Output of a DFT surrogate (not calculations)

CuRhN (0 1 1) surface [Immm] by ML-RPBE -> adsorption energy of H by RPBE -0.3 eV
NiGeAsS [R3m], (11-20) surface by ML-RPBE -> adsorption energy of H by RPBE -0.1 eV
FeSc3 (1 1 1) surface [Pm-3m] by ML-r²SCAN -> adsorption energy of H2O by r2SCAN -1.0 eV
Ni3CdN [Pm-3m], (221) surface by ML-r²SCAN -> adsorption energy of H by r2SCAN -0.7 eV
Mg4Zn2Ir6Br3 (1 0 0) surface [P21/c] by an ML model of the study of adsorption in HSE06 (starting from r2SCAN's structures) -> adsorption energy of CO by HSE06 -0.5 eV
Zn2ScGaO5 (10-10) surface [P63/mmc] by an ML model of the study of adsorption in HSE06+D4 (starting from r2SCAN's structures) -> adsorption energy of H by HSE06+D4 0.5 eV
TaCoSi2Pt8 (1 0 -1) surface [P2] by ML-r²SCAN -> adsorption energy of O by r2SCAN -0.5 eV
FeNbTe2 [P21/c], (010) surface by an ML model of the study of adsorption in HSE06+D4 (starting from r2SCAN's structures) -> adsorption energy of H by HSE06+D4 0.3 eV
Ir6Pt2B8NaBr2 (0 0 1) surface [P-1] by an ML model of the study of adsorption in HSE06+D4 (starting from r2SCAN's structures) -> adsorption energy of H by HSE06+D4 -0.6 eV
IrOsPd7Rh (11-23) surface [R-3] by ML-r²SCAN -> adsorption energy of O by r2SCAN -0.1 eV
Th2Mn2Si2C (0 0 1) surface [C2/m] by ML-r²SCAN -> adsorption energy of NH3 by r2SCAN -1.0 eV
MgZn2CrSe5 [Cm], (201) surface by ML-r²SCAN -> adsorption energy of OOH by r2SCAN 3.6 eV
ZnCo2 [Cmcm], (001) surface by ML-RPBE -> adsorption energy of OH by RPBE -0.1 eV
Ca3N2 [R-3m], (01-15) surface by ML-r²SCAN -> adsorption energy of N by r2SCAN 0.0 eV
La6CuIn5 (0 1 0) surface [Cmmm] by ML-RPBE -> adsorption energy of C by RPBE 2.3 eV
AuNi5Be2 (1 1 2) surface [P4/mmm] by an ML model of the study of adsorption in HSE06+D4 (starting from r2SCAN's structures) -> adsorption energy of F by HSE06+D4 -1.0 eV